Surrogate-model predictions

crystal & functional & remark & result \\
\hline
Ag(001) on NiSi(111) (MnP structure) & surrogate r2SCAN+rVV10 & this method has passed no lab check, and failed one on pairs that react & interfacial cleavage energy 2.18 J/m^2 \\
Pnma ZrGe(001) on P21/m TaSe3(001) & surrogate r2SCAN+rVV10 & - & work of separation (WoS) 1.09 J/m^2 \\
P4/nmm TaMoN(001) on P-6m2 NbN(10-10) & surrogate r2SCAN+rVV10 & - & work of separation (WoS) 1.59 J/m^2 \\
Li(110) on a Ba2CaWO6(112) substrate & surrogate r2SCAN+rVV10 & this method failed a lab check: work of separation & work of separation (WoS) 1.55 J/m^2 \\
ScPO4(110) on a Cr2O3(01-12) substrate & surrogate r2SCAN+rVV10 & - & work of separation (WoS) 0.76 J/m^2 \\
α-W(100) on a Mo2N(001) substrate & surrogate r2SCAN+rVV10 & - & work of separation (WoS) 4.74 J/m^2 \\
PdHg(110) on a K(111) substrate & surrogate r2SCAN+rVV10 & - & work of separation (WoS) 1.05 J/m^2 \\
Ta2Se3(10-1) on a cubic CdSe(110) substrate & surrogate r2SCAN+rVV10 & this method failed a lab check: work of separation & work of separation (WoS) 0.3 J/m^2 \\
Ag(110) on a SnO2(100) substrate & surrogate r2SCAN+rVV10 & this method failed a lab check: work of separation & work of separation (WoS) 1.05 J/m^2 \\
Fe(110) on Y2Si2O7(110) (thortveitite structure) & surrogate r2SCAN+rVV10 & this method failed a lab check: a work of adhesion's change between two substrates & interfacial cleavage energy 1.29 J/m^2 \\
Nb3Si2(100) on a CdCl2(0001) substrate & surrogate r2SCAN+rVV10 & this method failed a lab check: work of separation & work of separation (WoS) 1.22 J/m^2 \\
V2C(111) on a BiF3(010) substrate & surrogate r2SCAN+rVV10 & this method failed a lab check: work of separation & work of separation (WoS) 1.78 J/m^2 \\
Pm-3m VIr3(110) on Pm-3m ScPt(110) & surrogate r2SCAN+rVV10 & - & work of separation (WoS) 4.32 J/m^2 \\
SrTl(100) on an AlSb(100) substrate & surrogate r2SCAN+rVV10 & this method failed a lab check: work of separation & work of separation (WoS) 1.73 J/m^2 \\
interface between Ag(001) and scheelite-type BaWO4(101) & surrogate r2SCAN+rVV10 & this method failed a lab check: a work of adhesion's change between two substrates & interfacial cleavage energy 0.49 J/m^2 \\
CaAg(010) on a TbNiSb(110) substrate & surrogate r2SCAN+rVV10 & this method failed a lab check: work of separation & work of separation (WoS) 1.55 J/m^2 \\
Pm-3m NdHg(111) on R-3 CrBr3(0001) & surrogate r2SCAN+rVV10 & this method failed a lab check: work of separation & work of separation (WoS) 0.97 J/m^2 \\
LuPd(110) on a Ca2SnO4(101) substrate & surrogate r2SCAN+rVV10 & this method failed a lab check: work of separation & work of separation (WoS) 2.11 J/m^2 \\
CdCl2(0001) on a CuScS2(11-20) substrate & surrogate r2SCAN+rVV10 & - & work of separation (WoS) 0.31 J/m^2 \\
ZrSiO4(100) on a MgH2(110) substrate & surrogate r2SCAN+rVV10 & - & work of separation (WoS) 0.97 J/m^2 \\
Ti2O(01-11) on an AgInS2(110) substrate & surrogate r2SCAN+rVV10 & this method failed a lab check: work of separation & work of separation (WoS) 2.23 J/m^2 \\
Mg3Sb2(10-11) on a CaMg2Bi2(0001) substrate & surrogate r2SCAN+rVV10 & - & work of separation (WoS) 0.93 J/m^2 \\
Cu2CdSiS4(010) on a CsCuO(110) substrate & surrogate r2SCAN+rVV10 & - & work of separation (WoS) 0.33 J/m^2 \\
BaMoO3(110) on a TbZn(110) substrate & surrogate r2SCAN+rVV10 & - & work of separation (WoS) 2.17 J/m^2 \\